Machine-learning estimates for known or invented materials (not first-principles results):

We ran ML-r2SCAN+rVV10 on the (001) surface of monoclinic Cs6BiSb3 (P21/m, monoclinic) (from the bulk band edges) and found that its ionization energy is 2.0 eV. When the (20-1) surface of monoclinic Li2HfSe3 (C2/m, monoclinic) (from the bulk band edges) is calculated with ML-r2SCAN+rVV10, the ionization energy is 5.0 eV. When the (301) surface of CsAlF4 (P4/mbm) (from the bulk band edges) is calculated with ML-hybrid DFT (HSE06), the ionization energy is 9.6 eV. We ran ML-hybrid DFT (HSE06) on the (110) surface of monoclinic K4Sn(P2S6)2 (C2/c, monoclinic) (from the bulk band edges) and found that its ionization energy is 6.0 eV. We ran ML-r2SCAN+U on the (11-2) surface of monoclinic CaTbF5 (C2/c, monoclinic) (from the bulk band edges) (remark: 4f levels left out) and found that its ionization energy is 9.0 eV. When the (100) surface of RbZnCl3 (P4/ncc) (from the bulk band edges) is calculated with ML-hybrid DFT (HSE06), the ionization energy is 7.9 eV. We ran ML-r2SCAN+rVV10 on the (010) surface of orthorhombic Ba2MgHfS5 (Cmc21, orthorhombic) (from the bulk band edges) and found that its ionization energy is 6.4 eV. We ran ML-DFT (r2SCAN) on the (021) surface of monoclinic Sr4Ca2Pt3O12 (Cm, monoclinic) (from the bulk band edges) and found that its ionization energy is 4.2 eV. When the (001) surface of monoclinic HfMgO4 (C2/m, monoclinic) (from the bulk band edges) is calculated with ML-hybrid DFT (HSE06), the ionization energy is 7.2 eV. We ran ML-hybrid DFT (HSE06) on the (100) surface of cubic BaTe (barium telluride) (Fm-3m, cubic) (from the bulk band edges) and found that its ionization energy is 4.8 eV. We ran ML-DFT (r2SCAN) on the (0001) surface of trigonal Hf2GeO6 (P321, trigonal) (from the bulk band edges) and found that its ionization energy is 8.1 eV. We ran ML-hybrid DFT (HSE06) on the (001) surface of monoclinic NbPO4·H2O (C2/c, monoclinic) (from the bulk band edges) and found that its ionization energy is 8.2 eV. We ran ML-hybrid DFT (HSE06) on the (021) surface of orthorhombic Na2CuSb (Cmcm, orthorhombic) (from the bulk band edges) and found that its ionization energy is 3.3 eV. When the (10-14) surface of rhombohedral CdTi4(PO4)6 (R-3, rhombohedral) (from the bulk band edges) is calculated with ML-DFT (r2SCAN), the ionization energy is 8.0 eV. When the (10-1) surface of triclinic C11H8AgN5O3 (P-1, triclinic) (from the bulk band edges) is calculated with ML-hybrid DFT (HSE06), the ionization energy is 6.2 eV. When the (101) surface of tetragonal Sr2Mn2OSe2H2 (I4/mmm, tetragonal) (from the bulk band edges) is calculated with ML-DFT (r2SCAN), the ionization energy is 3.5 eV.